Ta5Te3 in P6_3/mcm, hexagonal; ML-DFT (r2SCAN); Drude plasma frequency 2.52 eV